Estimated by a model fitted to DFT

compound & symmetry & case & theory & remark & result \\
\hline
bixbyite In2O3 & Ia-3 & Si substituting for O next to one Cu atom in place of a host In atom & surrogate HSE06 & shallow levels aren't counted & +4/+2 level, VBM-referenced 1.69 eV \\
bixbyite Y2O3 & - & Zn at a site normally held by Y with Hf occupying one Y site as its nearest neighbour & ML-estimated HSE06 & shallow levels aren't counted & transition level above valence band (+2/+1) 0.62 eV \\
wurtzite GaN & - & Na on Ga's site next to a vacancy of N & surrogate HSE06 & shallow levels aren't counted & +1/-1 ionization level above the VBM 1.31 eV \\
zinc-blende GaP & - & first-neighbour pair formed by substitutional W on the Ga site and Sc at a site normally held by Ga & ML-HSE06 & shallow levels aren't counted & E(+2/+1) − E_VBM 0.55 eV \\
ferroelectric orthorhombic HfO2 & - & Sn at a Hf site paired with a vacancy on the Hf site & ML-predicted HSE06 & shallow levels aren't counted & thermodynamic 0/-1 level above the valence band 1.63 eV \\
β-Si3N4 & - & Ti on Si's site next to Y on Si's site & estimated HSE06 & shallow levels aren't counted & ε(+1/0) above the valence band maximum 0.33 eV \\
diamond cubic elemental silicon & - & pair made of an interstitial vanadium atom and an interstitial sodium atom & surrogate HSE06 hybrid DFT & shallow levels aren't counted & transition level ε(2+/1+) measured from the VBM 0.57 eV \\
α-quartz SiO2 & P3221 & first-neighbour pair formed by the Na interstitial and an extra F atom between lattice sites & surrogate HSE06 & shallow levels aren't counted & transition level above valence band (0/-2) 7.52 eV \\
3C-SiC & - & Cl_C-V_Si complex & ML-HSE06 & shallow levels aren't counted & energy of the 0/-1 transition above the valence band top 2.23 eV \\
InGaZnO4 & P2/m & Al_Zn-Mg_In complex, an ordered alloy & estimated HSE06 & shallow levels aren't counted & transition level above valence band (+1/0) 0.16 eV \\
wurtzite AlN & - & nearest-neighbour configuration of substitutional La on the Al site and the Fe_i defect & ML-estimated HSE06 & shallow levels aren't counted & position of the +3/+2 level above the VBM 0.2 eV \\
cubic BN & - & As_B-C_B complex & ML-estimated HSE06 & shallow levels aren't counted & transition level above valence band (+3/+1) 2.68 eV \\
HfSiO4 & I41/amd & rhenium replacing a silicon atom paired with antimony substituting for hafnium & estimated HSE06 & shallow levels aren't counted & location of ε(+4/+3) above the valence band edge 1.68 eV \\
2H-WSe2 & - & lanthanum on the tungsten site next to tellurium at a selenium site & ML-predicted HSE06 & shallow levels aren't counted & transition level for 0/-1 relative to the VBM 0.52 eV \\
rhombohedral LaAlO3 & - & C-on-O substitution paired with the Ga-on-Al substitution at nearest-neighbour distance & estimated HSE06 & shallow levels aren't counted & +6/+4 charge-state transition energy above the VBM 1.86 eV \\
SiGe, ordered as zinc blende (the real alloy is random) & - & Pd at a Ge site next to a vacant Ge site & surrogate HSE06 & shallow levels aren't counted & ε(0/-1) − E_V 0.39 eV \\